Approximate values from a learned model for possibly hypothetical materials (not first-principles results):

ML-r2SCAN+rVV10 predicts that a-Ta2O5-Nb2O5-La2O3 (molar ratio 50:27:23) (remark: a learned potential made the glass) has a formation energy E_f of -3.18 eV per atom.

ML-HSE06 + spin-orbit coupling gives the interface of AlAsP (P fraction 0.6875) with Al0.3125Ga0.6875As0.9375Sb0.0625, (001) orientation, at the in-plane lattice constant of AlAs0.75P0.25 (remark: this method failed a lab check) a CBM of Al0.3125Ga0.6875As0.9375Sb0.0625 relative to AlAs0.3125P0.6875 of 0.48 eV.

ML-HSE06 + spin-orbit coupling gives the interface of HgS with InAlAs (In fraction 0.8125), (001) orientation, at the in-plane lattice constant of GaAs (remark: this method failed a lab check) a VBM of HgS relative to In0.8125Al0.1875As of -0.63 eV.

ML-r2SCAN predicts that MgHfZr2N4(103) surface [P4/mmm] has a surface energy γ of 1.65 J/m^2.